Estimates, from a fitted model

Columns: ML-estimated forbidden gap [electronvolts]; ML-estimated volume per atom [Å³]; ML-estimated formation energy [eV per atom]; ML-estimated θ_D [K]
Zn2TeSe = 2.23 25 -0.72 249
BrLaO4 = 5.12 15.5 -1.60 318
Ce0.98Zn0.02FePO = 0.33 15.8 -2.10 365
RbSb0.97As0.03Se2 = 1.51 33 -0.72 143
TaIF8 = 4.03 16.4 -2.51 173
Tl1.7Cs0.3Hg3Te4 (thallium cesium mercury telluride) = 1.00 33 -0.26 105
HoScS0.03O2.97 = 5.69 12.3 -3.93 511
CaMgF4 (calcium magnesium fluoride) = 11.36 12.4 -4.07 483
NaCo2AuO3F2 = 2.05 11.7 -1.48 336
AgHg2AlTe4 (silver mercury aluminum telluride) = 0.70 31 -0.29 153
H0.06F1.94 = 5.56 14.6 -0.22 157
LiSb3SnS6 = 1.54 24 -0.49 228
BaBe2Sb2 (barium beryllium antimonide) = 0.54 24 -0.49 279
GaN0.95As0.05 = 2.78 11.9 -0.68 610
Cs2Rb0.7Na0.3YBr6 = 5.36 39 -2.18 137
orthorhombic Ca(GaTe2)2 (Fddd) = 0.99 31 -0.81 180
Gd3WBiO9 (gadolinium tungsten bismuth oxide) = 3.40 13.7 -2.97 340
Cs2Hg2PdBr8 (cesium mercury palladium bromide) = 2.22 34 -1.05 108
K3.7CaTeO5.2Se0.8 = 3.42 19.5 -1.93 280
Cs2TeI2Cl4 (Fm-3m) = 2.03 36 -1.26 126
Re3P7 (rhenium phosphide) = 0.61 14.6 -0.47 557
Bi0.2Sb1.8Se3 = 1.02 27 -0.26 175
Rb3.4HgHPb0.6S4O0.5 = 2.06 28 -0.91 147
Ne0.99P0.01 = 17.75 18.6 -1.58 95.9
Sm0.95Nd0.05O2 = 4.36 13.9 -3.30 402
Na2Mg(SO3)2 = 6.07 12.7 -2.03 447
monoclinic InSb2S3.97Se0.03Cl (C2/m) = 1.79 24 -0.53 210
Ag7SnTe5Br = 0.66 27 -0.22 139
Ge2Sb2Se3O2 = 1.36 23 -0.73 208
KCl0.98Br0.02 = 8.27 31 -2.27 228
Ti3Co4Br2O15 = 2.28 12.9 -1.81 408
Cr3CuO10 = 1.51 14.3 -1.46 299